Estimates, from a fitted model

compound | ML-estimated band gap [electronvolts]
Zn0.4Cd0.6Sb: 0.48
Bi2S2.94O0.06: 1.23
P0.92As0.08I3: 2.29
KNb2O7Y: 3.63
Y0.9Gd0.1LuO3: 5.93
GeS0.06Se0.94: 1.21
K6Ta1.39Nb2.61S25: 1.96
S2SrZn: 3.31
Cs2AgBiBr2.34I3.66: 2.06
Na0.1Ag0.9Se3I: 1.65
Rb2AgBiI6: 1.76
Sc0.04Sn0.96S2: 2.10
Cs1.8Rb0.2PdBr4F2: 1.58
YCl0.9Zn0.1O: 5.68
H3O5SbSr: 4.26
HfO3Pd: 1.99
Si0.98Ge0.02Te: 0.97
In3Pb2Se2: 0.37
Cu4O10S2.94W0.06: 3.28
BrGeO: 3.81
HfSe7Sr3: 1.58
NiS1.2Se0.8: 0.27
HMnO5Ti: 1.96
Ag3AlNaO4: 1.94